# Estimates from a network trained on simulations for materials that may not exist (not simulated directly)

With ML-DFT (r2SCAN), we obtain for a TaRu/Si(001) Schottky junction a specific interfacial energy of 0.0 J/m^2. With ML-DFT (r2SCAN), we obtain for a CoAs/AlGaN$_{2}$(000$\bar{1}$) Schottky junction a specific interfacial energy of 2.1 J/m^2. Calculations on an IrSn$_{2}$/β-Ga$_{2}$O$_{3}$(100) Schottky junction with ML-DFT (r2SCAN) yield a specific interfacial energy of 1.3 J/m^2. Calculations on a Mo$_{3}$S$_{4}$/O-terminated diamond(111) Schottky junction with ML-DFT (r2SCAN) yield a specific interfacial energy of -2.8 J/m^2. With ML-DFT (r2SCAN), we obtain for a ZrH/4H-SiC(0001) Schottky junction a specific interfacial energy of 1.2 J/m^2. Calculations on a NbAl$_{3}$/AlN(000$\bar{1}$) Schottky junction with ML-DFT (r2SCAN) yield a specific interfacial energy of 1.9 J/m^2. With ML-DFT (r2SCAN), we obtain for YIn3 on ZnTe(110) a specific interfacial energy of 0.1 J/m^2. With ML-DFT (r2SCAN), we obtain for Pd3P on GaAs(110) a specific interfacial energy of 0.6 J/m^2.